Estimated by a model fitted to DFT

compound & functional & remark & work of separation [J/m²] \\
\hline
α-Ga (111) with an orthorhombic Ta5B6 (111) overlayer & ML-predicted r2SCAN+rVV10 & - & 2.93 \\
F-43m InAs(110) on I-42d AgGaS2(101) & ML-predicted r2SCAN+rVV10 & - & 0.76 \\
tetragonal Ba3In2O6 (001) with a B1 KF (100) overlayer & ML-predicted r2SCAN+rVV10 & - & 0.39 \\
trigonal Co2AlSi2 (0001) with a Fe2P-type Pd2Si (0001) overlayer & ML-predicted r2SCAN+rVV10 & - & 3.18 \\
rhombohedral RbYS2 (10-14) with an orthorhombic RuB2 (100) overlayer & ML-predicted r2SCAN+rVV10 & this method failed a lab check: work of separation & 1.31 \\
B3 BeTe (110) with a cubic ZrOS (100) overlayer & ML-predicted r2SCAN+rVV10 & - & 1.09 \\
cubic ScSe (100) with a body-centered cubic K (110) overlayer & ML-predicted r2SCAN+rVV10 & - & 0.44 \\
hexagonal InGaO3 (0001) with a rhombohedral RbTmO2 (0001) overlayer & ML-predicted r2SCAN+rVV10 & - & 1.14 \\
orthorhombic PdGe (011) with a trigonal Ta2C (0001) overlayer & ML-predicted r2SCAN+rVV10 & - & 3.52 \\
C15 PrPt2 (100) with a Mn5Si3-type Ti5Si3 (10-10) overlayer & ML-predicted r2SCAN+rVV10 & - & 3.73 \\
orthorhombic AlTaO4 (010) with a cubic V3Si (100) overlayer & ML-predicted r2SCAN+rVV10 & this method failed a lab check: work of separation & 2.16 \\
cubic Li2Te (111) with a rhombohedral TlBiS2 (0001) overlayer & ML-predicted r2SCAN+rVV10 & - & 0.24 \\
P63/mmc V2AlC(0001) on P-3m1 Sb2Te(0001) & ML-predicted r2SCAN+rVV10 & - & 2.14 \\
monoclinic TaTe2 (20-1) with a cubic Ir (100) overlayer & ML-predicted r2SCAN+rVV10 & - & 1.84 \\
P63/mmc TiSe(10-10) on Cmcm CaTi2O4(001) & ML-predicted r2SCAN+rVV10 & - & 1.02 \\
cubic NaCl (100) with a face-centered cubic Al (110) overlayer & ML-predicted r2SCAN+rVV10 & this method failed a lab check: work of separation & 0.25 \\